Surrogate-model predictions

{"compound": "fluorite-type NiSi2(111)/rhombohedral RbDyO2(10-11) stack", "method": "surrogate r²SCAN+rVV10", "remark": "this method failed a lab check: work of separation", "work per unit area to separate the interface into two free surfaces [J/m2]": 0.58}
{"compound": "hexagonal AlB2(10-11)/tetragonal CdZnTe2(112) [zincblende (110)] stack", "method": "surrogate r²SCAN+rVV10", "remark": "this method failed a lab check: work of separation", "work per unit area to separate the interface into two free surfaces [J/m2]": 0.56}
{"compound": "Fm-3m ZrB12(111) on P63/mmc BaAgP(0001)", "method": "surrogate r²SCAN+rVV10", "remark": "this method failed a lab check: work of separation", "work per unit area to separate the interface into two free surfaces [J/m2]": 1.33}
{"compound": "orthorhombic SrSn(010)/tetragonal LuPO4(110) stack", "method": "surrogate r²SCAN+rVV10", "remark": "this method failed a lab check: work of separation", "work per unit area to separate the interface into two free surfaces [J/m2]": 0.91}
{"compound": "rutile RuO2(100)/hexagonal GaS(0001) stack", "method": "surrogate r²SCAN+rVV10", "remark": "this method failed a lab check: work of separation", "work per unit area to separate the interface into two free surfaces [J/m2]": 0.32}
{"compound": "hexagonal Hf5Si3(0001)/trigonal CaMg2Bi2(0001) stack", "method": "surrogate r²SCAN+rVV10", "remark": "this method failed a lab check: work of separation", "work per unit area to separate the interface into two free surfaces [J/m2]": 2.47}
{"compound": "body-centered tetragonal In(101)/tetragonal Cu2ZnSiTe4(001) stack", "method": "surrogate r²SCAN+rVV10", "remark": "this method failed a lab check: work of separation", "work per unit area to separate the interface into two free surfaces [J/m2]": 0.69}
{"compound": "tetragonal MgF2(101)/orthorhombic BaPdS2(010) stack", "method": "surrogate r²SCAN+rVV10", "work per unit area to separate the interface into two free surfaces [J/m2]": 0.43}
{"compound": "cubic InP(110)/rhombohedral KErS2(10-14) stack", "method": "surrogate r²SCAN+rVV10", "work per unit area to separate the interface into two free surfaces [J/m2]": 0.61}
{"compound": "cubic KHgF3(110)/CsCl-type TlCl(110) stack", "method": "surrogate r²SCAN+rVV10", "work per unit area to separate the interface into two free surfaces [J/m2]": 0.59}
{"compound": "SnSe(100) (Pnma)/rhombohedral MgB9N(0001) stack", "method": "surrogate r²SCAN+rVV10", "work per unit area to separate the interface into two free surfaces [J/m2]": 0.7}
{"compound": "CuZn(110) bonded to Pd-terminated delafossite-type PdCoO2(0001)", "method": "surrogate r²SCAN+rVV10", "remark": "this method has passed no lab check, and failed one on pairs that react", "reversible work per unit area to separate the interface into two free surfaces [J/m2]": 4.26}
{"compound": "fcc Au(110)/monoclinic ZrTe3(001) stack", "method": "surrogate r²SCAN+rVV10", "work per unit area to separate the interface into two free surfaces [J/m2]": 1.28}
{"compound": "cubic ScAs(100)/rhombohedral KErS2(10-11) stack", "method": "surrogate r²SCAN+rVV10", "remark": "this method failed a lab check: work of separation", "work per unit area to separate the interface into two free surfaces [J/m2]": 0.48}
{"compound": "tetragonal ZnGa2Se4(100)/rhombohedral CdCN2(01-12) stack", "method": "surrogate r²SCAN+rVV10", "work per unit area to separate the interface into two free surfaces [J/m2]": 0.24}
{"compound": "hexagonal Hf5Si3(0001)/rhombohedral YOF(01-12) stack", "method": "surrogate r²SCAN+rVV10", "remark": "this method failed a lab check: work of separation", "work per unit area to separate the interface into two free surfaces [J/m2]": 1.62}